Estimates from a network trained on simulations.

Formula, Symmetry, System, Theory, Result
RuTiGa14Bi8O36, P2, at 300 K, ML-r2SCAN, isotopically pure lattice thermal conductivity 2.30 W/(m K)
Sn3NiCa6S5, P2, -, ML-r2SCAN, predicted band gap 0.00 eV